Rough figures, taken from calculations and perturbed at random

When a zirconium-for-indium substitution paired with the oxygen self-interstitial in cubic indium oxide is calculated with approximate HSE06, the transition level above valence band (+2/+1) is 0.1 eV. When C on B's site next to interstitial H in BN (F-43m) is calculated with approximate HSE06, the binding energy (positive if they attract) (C_B(+1) + H_i(0) → C_B–H_i(+1)) is 1.51 eV. We ran approximate r2SCAN on the sulfur–vacancy pair moving on the oxygen sublattice in yttrium oxide (Ia-3, #206) (bixbyite, q = +2) and found that its migration barrier (in all three dimensions) is 2.66 eV. We ran approximate HSE06 on an aluminum-for-tin substitution paired with a zinc-for-tin substitution in tetragonal rutile tin dioxide (remark: the host may rearrange around Al_Sn–Zn_Sn(0); the host may rearrange around Al_Sn–Zn_Sn(-1)) and found that its transition level below conduction band (0/-1) is 1.81 eV. When Au migration by the interstitial mechanism in HfO2 (P21/c) (monoclinic, charge +3) is calculated with approximate r2SCAN, the migration barrier (in all three dimensions) is 3.83 eV. We ran approximate HSE06 on a boron-for-silicon substitution paired with a hydrogen interstitial defect in β-silicon nitride and found that its binding energy (positive if they attract) (between neutral defects) is 4.32 eV. When a zirconium vacancy in baddeleyite (zirconia) is calculated with approximate HSE06 (remark: the host may rearrange around v_Zr(-1); v_Zr can rearrange into a lower defect), the transition level above valence band (-1/-4) is 2.22 eV. When an aluminum-for-silicon substitution paired with a nitrogen-for-carbon substitution in 4H-silicon carbide is calculated with approximate HSE06, the binding energy (positive if they attract) (between neutral defects) is 4.09 eV.